Properties predicted by machine learning for materials that may not exist:

Task: estimate the ML-r2SCAN+rVV10 result for a-Hf$_{0.51}$Nb$_{0.28}$Ti$_{0.21}$O$_{2.14}$ (remark: a learned potential made the glass).
Answer: average cation CN 6.10

Task: estimate the ML-r2SCAN+rVV10 result for a-Sn$_{0.47}$Ga$_{0.32}$Zn$_{0.21}$O$_{1.63}$ (remark: a learned potential made the glass).
Answer: average cation CN 5.21